Machine-learning estimates, not calculations

surrogate r2SCAN+rVV10 run on P6/mmm ThNi2(10-11) on Pna21 ZnSiN2(100) (remark: this method failed a lab check: work of separation) finished: work of separation = 3 J/m²
surrogate r2SCAN+rVV10 run on bcc W(110)/monoclinic NbSe₃(101̄) finished: work of separation = 1.95 J/m²
surrogate r2SCAN+rVV10 run on rhombohedral BaTiF₆(101̄0)/orthorhombic ZnSiN₂(010) finished: work of separation = 1.47 J/m²
surrogate r2SCAN+rVV10 run on tetragonal NbP(001)/monoclinic LaNbO₄(110) (remark: this method failed a lab check: work of separation) finished: work of separation = 1.59 J/m²
surrogate r2SCAN+rVV10 run on orthorhombic CaAg(010)/hexagonal MnTe(101̄2) (remark: this method failed a lab check: work of separation) finished: work of separation = 1.32 J/m²
surrogate r2SCAN+rVV10 run on orthorhombic CaSc₂O₄(100)/hexagonal MoTe₂(0001) finished: work of separation = 0.37 J/m²
surrogate r2SCAN+rVV10 run on orthorhombic Ir₂Si(010)/pyrite-type PdSb₂(110) finished: work of separation = 2.65 J/m²
surrogate r2SCAN+rVV10 run on P6/mmm ZrB2(10-11) on Im-3m Ir3Ge7(110) finished: work of separation = 2.91 J/m²
surrogate r2SCAN+rVV10 run on cubic LaCd(100)/tetragonal WSi₂(110) finished: work of separation = 2.94 J/m²
surrogate r2SCAN+rVV10 run on cubic Ir(111)/rhombohedral Sr₂NBr(0001) (remark: this method failed a lab check: work of separation) finished: work of separation = 0.42 J/m²
surrogate r2SCAN+rVV10 run on cubic LaNi₂(100)/monoclinic BiVO₄(010) (remark: this method failed a lab check: work of separation) finished: work of separation = 1.95 J/m²
surrogate r2SCAN+rVV10 run on cubic V₃Ge(100)/tetragonal BaNb₄O₆(001) finished: work of separation = 2.12 J/m²
surrogate r2SCAN+rVV10 run on fcc Cu(110)/SiO₂(100) [I4̄2d] (remark: this method failed a lab check: work of separation) finished: work of separation = 1.95 J/m²
surrogate r2SCAN+rVV10 run on hexagonal InGaO₃(112̄0)/cubic CsF(100) finished: work of separation = 0.92 J/m²
surrogate r2SCAN+rVV10 run on P6/mmm TiB2(0001) on Pm-3m TiRu(110) finished: work of separation = 5.32 J/m²
surrogate r2SCAN+rVV10 run on Pb(111)/SiC(101̄0) (4H structure) interface (remark: this method failed its lab check) finished: work of separation = 1.85 J/m²
surrogate r2SCAN+rVV10 run on P63/mmc WSe2(0001) on I-42d AgInSe2(110) finished: work of separation = 0.24 J/m²
surrogate r2SCAN+rVV10 run on cubic SiC₂N₄(111)/cubic HfO₂(111) finished: work of separation = 1.27 J/m²
surrogate r2SCAN+rVV10 run on tetragonal FePt(001)/tetragonal CdGeAs₂(110) (remark: this method failed a lab check: work of separation) finished: work of separation = 2.88 J/m²
surrogate r2SCAN+rVV10 run on Cr(110) on MgTiO3(0001) (ilmenite structure) (remark: this method failed a lab check: a work of adhesion's change between two substrates) finished: work of separation = 1.01 J/m²
surrogate r2SCAN+rVV10 run on rock-salt TbN(100)/cubic AlP(100) finished: work of separation = 1.64 J/m²
surrogate r2SCAN+rVV10 run on fcc Au(100)/hexagonal NiAs(101̄0) finished: work of separation = 1.82 J/m²
surrogate r2SCAN+rVV10 run on tetragonal PdHg(110)/fcc Cu(110) finished: work of separation = 2.5 J/m²
surrogate r2SCAN+rVV10 run on pyrochlore Bi₂Ru₂O₇(111)/trigonal Ag₂F(011̄1) finished: work of separation = 1.33 J/m²
surrogate r2SCAN+rVV10 run on fcc Ag(110)/fcc Cu(111) finished: work of separation = 2.35 J/m²
surrogate r2SCAN+rVV10 run on Fm-3m TaC(100) on P-3m1 MgBe2N2(10-11) (remark: this method failed a lab check: work of separation) finished: work of separation = 0.72 J/m²
surrogate r2SCAN+rVV10 run on tetragonal SrTiN₂(001)/tetragonal InGaAs₂(001) [zincblende (100)] finished: work of separation = 1 J/m²
surrogate r2SCAN+rVV10 run on Cd(0001)/YB₂(101̄1) (aluminium diboride type) interface (remark: this method has passed no lab check, and failed one on pairs that react) finished: work of separation = 1.67 J/m²
surrogate r2SCAN+rVV10 run on hexagonal Hf(101̄1)/α2-Ti₃Al(0001) finished: work of separation = 3.78 J/m²
surrogate r2SCAN+rVV10 run on α-Pt₂Si(100)/TaN(101̄0) [P6̄m2] finished: work of separation = 1.49 J/m²
surrogate r2SCAN+rVV10 run on hexagonal Nb₃Se₄(101̄0)/cubic BaSe(100) (remark: this method failed a lab check: work of separation) finished: work of separation = 0.81 J/m²
surrogate r2SCAN+rVV10 run on P21212 Pd7Se4(010) on I4/m Ga2Te5(100) (remark: this method failed a lab check: work of separation) finished: work of separation = 1.02 J/m²